However they are worded, all statements below give machine-learned estimates of the named method's results, not calculations or measurements. Some random noise has been added.

The value we adopt for the ML-HSE06 defect-pair binding energy (all species neutral, positive for attraction) of Y2O3 with substitutional Cu on the Y site sitting right next to a single C atom replacing O is 2.63 eV.
Going by ML-r2SCAN+rVV10, the relaxed film-substrate work of separation for Cr(110) in contact with FeB-type TiB(210) across an interface containing 1.3e15 Al atoms per square centimetre (remark: this method has passed no lab check, and failed one on pairs that react) should be 3.05 J/m2.
Note on a defect pair in SiGe, ordered as zinc blende (the real alloy is random) with an extra Sc atom between lattice sites next to the Zn_Ge substitutional defect: association energy (energy released on pairing, with all species neutral) with ML-HSE06 is 2.6 eV.
The neutral-pair binding energy obtained with ML-HSE06 for the nearest-neighbour pair of Se at a site normally held by N and Si at a site normally held by N in GaN is 2.2 eV.
For the relaxed separation work (lower of the values for leaving the impurity on the film or on the substrate) of the Al(111)/B-ended aluminium diboride-type VB2(0001) interface with F at 9.7 atoms per nm² (remark: not checked against measurements), ML-r2SCAN yields 1.70 J/m².
When a defect pair in bixbyite Sc2O3 with Te occupying one O site next to Sn on the Sc sublattice is treated with ML-HSE06, the neutral-pair binding energy is 0.0 eV.
For reference, the ML-HSE06 defect-defect binding energy for a single Ba atom replacing Ge directly beside an empty Si lattice site in SiGe (remark: all defects neutral) is 3.2 eV.
Within ML-HSE06, the pairing energy (isolated neutral defects minus neutral pair, positive if bound) for the nearest-neighbour configuration of an extra Zr atom between lattice sites and the Fe interstitial in polar orthorhombic HfO2 comes to 0.9 eV.
For the binding energy (neutral pair relative to its separate neutral parts, positive if bound) of a complex of a single Ga atom replacing Si and Ni at a site normally held by Si at nearest-neighbour separation in SiGe (F-43m), ML-HSE06 yields about 0.4 eV.
For a system consisting of Bi on a host lattice site in the first coordination shell of Pd on a host lattice site in germanium (remark: all defects neutral), the ML-HSE06 binding energy is about 1.3 eV.
The value we adopt for the ML-r2SCAN+rVV10 work of separation (relaxed, with the impurity staying on whichever surface gives the lower energy) of the Rh(111)/LiNbO3(11-20) (lithium niobate structure) junction incorporating N at 8.2 atoms per nm² (remark: this method failed a lab check: a work of adhesion's change between two substrates) is about 0.6 J/m².
Using ML-r2SCAN, we find that the interface segregation energy for substitutional Te at the interface of Si(111) with an overlayer of YS (remark: an idealized interface) is about -1.94 eV.
ML-r2SCAN predicts the best-site segregation energy (interface minus semiconductor interior) for the C_i defect at the boundary between Si(111) and a film of NiGa (remark: an idealized interface) to be -2.0 eV.
At the ML-HSE06 level, the pair binding energy (energy of the isolated neutral defects minus that of the neutral pair) for Sb occupying one O site and one Ga atom in place of a host N atom in adjacent positions in the orthorhombic Si2N2O lattice is 2.7 eV.
